Output of a DFT surrogate for real and hypothetical materials

ML-r2SCAN with HSE06 band edges run on InN (indium nitride) [Cm], point defect Mg_In (remark: further charges may be stable) finished: charge-state transition level (1+/0) referenced to the VBM = 0.0 eV
ML-r2SCAN with HSE06 band edges run on Sr₇GeN₆ [Pbcn], point defect C_N (remark: further charges may be stable) finished: charge-state transition level (1+/0) referenced to the VBM = 0.7 eV
ML-r2SCAN with HSE06 band edges run on Mg₅CaO₆ [C2/m], point defect Nb_O (remark: further charges may be stable) finished: charge-state transition level (1+/0) referenced to the VBM = 3.6 eV
ML-HSE06 run on GaNbO4 [Pnc2], O vacancy (remark: further charges may be stable) finished: charge-state transition level (1+/0) referenced to the VBM = 3.9 eV
ML-r2SCAN with HSE06 band edges run on BeSiAs2 [I-42d], As on Si's site (remark: further charges may be stable) finished: charge-state transition level (1+/0) referenced to the VBM = 1.1 eV
ML-r2SCAN with HSE06 band edges run on TcO(PO₄) [P4/n], point defect Cl_O (remark: further charges may be stable) finished: charge-state transition level (1+/0) referenced to the VBM = 1.2 eV
ML-r2SCAN+rVV10 with HSE06 band edges run on Cd3ZnTe4 [P-43m], Cr on Zn's site (remark: further charges may be stable) finished: charge-state transition level (1+/0) referenced to the VBM = 0.3 eV
ML-HSE06 run on Sr₃TeSe₂ [Immm], point defect Se_Te (remark: further charges may be stable) finished: charge-state transition level (1+/0) referenced to the VBM = 0.0 eV
ML-DD-RSH-CAM run on WP₂Se₇ [C2], point defect V_Se (remark: further charges may be stable) finished: charge-state transition level (1+/0) referenced to the VBM = 0.3 eV
ML-r2SCAN with HSE06 band edges run on alumotantite (aluminum tantalate), point defect Hᵢ (remark: further charges may be stable) finished: charge-state transition level (1+/0) referenced to the VBM = 4.5 eV
ML-HSE06 run on TiO₂ (titanium dioxide) [P2₁/c], point defect F_O (remark: further charges may be stable) finished: charge-state transition level (1+/0) referenced to the VBM = 3.3 eV
ML-HSE06 run on Sr3P4 [Fdd2], O on P's site (remark: further charges may be stable) finished: charge-state transition level (1+/0) referenced to the VBM = 0.6 eV
ML-r2SCAN with HSE06 band edges run on Rb₂K₂OI₂ [I4/mmm], point defect V_O (remark: further charges may be stable) finished: charge-state transition level (1+/0) referenced to the VBM = 2.2 eV
ML-HSE06 run on InSi₂P [Pmn2₁], point defect Pᵢ (remark: further charges may be stable) finished: charge-state transition level (1+/0) referenced to the VBM = 0.5 eV
ML-HSE06 run on Rb2MgIrO4 [I-4], Ir on Mg's site (remark: further charges may be stable) finished: charge-state transition level (1+/0) referenced to the VBM = 1.4 eV
ML-r2SCAN with HSE06 band edges run on CaSnS₃ [Pnma], point defect Caᵢ (remark: further charges may be stable) finished: charge-state transition level (1+/0) referenced to the VBM = 1.6 eV
ML-DD-RSH-CAM run on MoTe2 [P63/mmc], I on Te's site (remark: further charges may be stable) finished: charge-state transition level (1+/0) referenced to the VBM = 0.9 eV
ML-HSE06 run on HfP₂O₇ (hafnium pyrophosphate) [P6₃/m], point defect N_O (remark: further charges may be stable) finished: charge-state transition level (1+/0) referenced to the VBM = 1.2 eV
ML-HSE06 run on AgMgF₃ [R3̄], point defect Hᵢ (remark: further charges may be stable) finished: charge-state transition level (1+/0) referenced to the VBM = 3.2 eV
ML-r2SCAN with HSE06 band edges run on Ca2Ge [Pnma], La on Ca's site (remark: further charges may be stable) finished: charge-state transition level (1+/0) referenced to the VBM = 0.7 eV
ML-HSE06 run on Rb₂CeNi₃S₆ [Fmmm], point defect Ni_Ce (remark: further charges may be stable) finished: charge-state transition level (1+/0) referenced to the VBM = 0.1 eV
ML-HSE06 run on Be₄ThN₄ [P4₂/mmc], point defect V_N (remark: further charges may be stable) finished: charge-state transition level (1+/0) referenced to the VBM = 2.6 eV
ML-r2SCAN with HSE06 band edges run on Nb₂Pd₃Se₈ [Pbam], point defect Mo_Nb (remark: further charges may be stable) finished: charge-state transition level (1+/0) referenced to the VBM = 0.8 eV
ML-r2SCAN with HSE06 band edges run on Bi₆CaO₇(AsO₄)₂ [C2], point defect Y_Ca (remark: further charges may be stable) finished: charge-state transition level (1+/0) referenced to the VBM = 3.6 eV
ML-HSE06 run on LiMgAlP2 [F-43m], interstitial P (remark: further charges may be stable) finished: charge-state transition level (1+/0) referenced to the VBM = 1.1 eV
ML-r2SCAN with HSE06 band edges run on GaF3 [R-3c], interstitial F (remark: further charges may be stable) finished: charge-state transition level (1+/0) referenced to the VBM = 1.5 eV
ML-r2SCAN with HSE06 band edges run on K2UO4 [I4/mmm], H on O's site (remark: further charges may be stable) finished: charge-state transition level (1+/0) referenced to the VBM = 2.4 eV
ML-r2SCAN with HSE06 band edges run on BaIn₂Si₃O₁₀ [P2₁/m], point defect V_O (remark: further charges may be stable) finished: charge-state transition level (1+/0) referenced to the VBM = 3.0 eV
ML-r2SCAN+rVV10 with HSE06 band edges run on Y₃ScS₆ [R3], point defect Zr_Y (remark: further charges may be stable) finished: charge-state transition level (1+/0) referenced to the VBM = 2.5 eV
ML-r2SCAN with HSE06 band edges run on In2Ti2O7 [C2/m], interstitial H (remark: further charges may be stable) finished: charge-state transition level (1+/0) referenced to the VBM = 4.0 eV
ML-HSE06 run on Ca₄Si₈Ge₇P₁₈ [I4̄2d], point defect Si_Ge (remark: further charges may be stable) finished: charge-state transition level (1+/0) referenced to the VBM = 0.0 eV
ML-DD-RSH-CAM run on Zn₂GeAs₄ [Pnma], point defect V_As (remark: further charges may be stable) finished: charge-state transition level (1+/0) referenced to the VBM = 0.4 eV